Surrogate-model predictions

At the estimated r2SCAN+rVV10 level, Cmcm ZrSi2(001) on I4/mmm NbGa3(112) shows a work of separation of 2.47 J/m².